crystal, symmetry, case, functional, result
TaNbS4, P63mc, -, ML-r2SCAN+rVV10, optical reflectivity R at 633 nm 27.1 %
monoclinic AlCuZn11 intermetallic, "C2/m, no. 12", -, ML-r²SCAN, imaginary part of the interband dielectric function at 1 eV 78
YNiGe, Pnma, "neutral Y vacancy, Y-rich", ML-r²SCAN, E_f (unrelaxed) 3.97 eV
Sr4SiS6, Cc, -, ML-r²SCAN, estimated slope of the minimum direct gap vs. ln(V/V_0) 0.36 eV
Be4ThN4, I4/m, -, ML-r²SCAN, ratio of bulk modulus to shear modulus 1.57
monoclinic V2Ti10ThTeS21, "P21/m, no. 11", -, ML-r²SCAN, imaginary part of the interband dielectric function at 1.25 eV 8.3
RaY5N6, C2/m, -, ML-r²SCAN, elastic constant C13 87 GPa
rhombohedral Sr2Pd6Zn3 intermetallic, "R-3c, no. 167", -, ML-r²SCAN, optical absorption per unit volume of a small spherical particle in water between 700 and 1350 nm 6.37 μm²/μm³
orthorhombic lead yttrium copper selenide PbYCuSe3, "Cmcm, no. 63", -, ML-r²SCAN, hole polaron effective mass 1.11 mₑ
monoclinic C10H16Cl2V2O4, "P21/c, no. 14", -, ML-r2SCAN+rVV10, theoretical density 1.75 g/cc
tetragonal TaPd2Ag5 intermetallic, "I4/mmm, no. 139", -, ML-r²SCAN, luminous transmittance T_lum for a 10 nm thin film 20.5 %
Y2Pd4ZnAl3, P-4m2, -, ML-r²SCAN, position of the reflectivity dip 400 nm
WNiIr, P21/m, -, ML-r²SCAN, optical reflectivity R at 650 nm 58.5 %
orthorhombic CaZr5Pd6 intermetallic, "Cmmm, no. 65", -, ML-r²SCAN, imaginary part of the interband dielectric function at 1 eV 30.9
orthorhombic molybdenum iridium boride Mo2Ir3B5, "Imm2, no. 44", -, ML-r²SCAN, optical reflectivity R at 633 nm 55.3 %
monoclinic In2ZnTe2S2, "C2, no. 5", -, ML-r2SCAN+rVV10 shifted to the HSE06 gap, absorption coefficient at 589 nm from direct transitions 2.2 per μm
monoclinic magnesium lanthanum iridium oxide MgLa2IrO6, "P21/c, no. 14", -, ML-r²SCAN, T_MF 28 K
monoclinic NaV3O8 (sodium trivanadate), "P21/m, no. 11", -, ML-r2SCAN shifted to the HSE06 gap, ν_d 14.0
tetragonal lanthanum cobalt platinum nitride La2CoPtN, "P4/mmm, no. 123", -, ML-r²SCAN, optical reflectivity R at 450 nm 44.9 %
Cu3Sb2, R-3, -, ML-r²SCAN, DOS at E_F 0.354 per eV per atom
hexagonal RhHg2Ag7In3La2, "P-6m2, no. 187", -, ML-r²SCAN, Re(ε) at 633 nm -8.1
tetragonal manganese palladium phosphide Mn2Pd8P, "P4/mmm, no. 123", -, ML-r²SCAN, luminous transmittance T_lum for a 10 nm thin film 18.9 %
trigonal TiNb3Mo2 intermetallic, "P-3m1, no. 164", -, ML-r²SCAN, imaginary part of the interband dielectric function at 1.25 eV 37.7
hexagonal hafnium manganese silicide Hf2Mn3Si, "P63/mmc, no. 194", -, ML-r²SCAN, unscreened plasma energy of the conduction electrons 1.97 eV